Estimates, from a fitted model

Each compound, then its ML-estimated band gap [electron-volts]
AlC3S2Br5N: 3.24
K4(ZrO5)3: 4.62
PrYbS3: 1.74
BiSb7Se12: 1.01
Bi16.9Cr0.1P5Cu5O43: 2.23
Tl2SiAs2S6: 2.10
GaPt0.08V3.92S8: 0.26
Ti0.8Hf0.2O2: 3.22
AlTe3Tl: 0.97
LiCa2Fe2N3: 0.93
K4Cr3O11: 2.55
K2Ba3Si3O9F2: 6.45
Ba3Ag2Sn1.99Hf0.01S8: 2.29
tetragonal FInS4Sr3 (I4/mcm): 3.29
Ga2Se0.25Te2.75: 1.15
Ge0.87Te0.2Pb0.13Se0.8: 0.72
BiSeCl: 1.52
Tl2Si(BiS3)2: 1.43
Ge0.12Sn0.88Bi6Te10: 0.18
Cd0.89Ca0.11S: 2.58
Al0.5Cd0.5Sb0.45Te0.55: 1.80
tetragonal Cs2HgGeTe4 (I-42m): 1.07
perovskite ErGaO3: 5.36
Ga2PtBr8: 2.50